Task: estimate the ML-r2SCAN+rVV10 result for monolayer arsenene on a HfN(100) electrode.
Answer: work per unit area to rigidly separate the interface 1.7 J m⁻²